Estimates, from a fitted model

Columns: ML-estimated lattice constant a [Å]; ML-estimated highest optical phonon frequency [cm⁻¹]
Ba2CdPb2O7 (P-42_1m, No. 113): 6.87, 613
SmAlAu (P6/mmm, No. 191): 6.63, 274
Si0.21Sn0.79Te (Fm-3m, No. 225): 6.99, 111
YNi0.52BiPt0.48 (F-43m, No. 216): 6.60, 182
YCaTiVZr (Im-3m): 5.675, 266
Ta9Rh2O6 (P-62m, No. 189): 8.02, 548
As2BPd6 (Fm-3m): 7.47, 488
CaMgGeH (P4/nmm, No. 129): 4.370, 841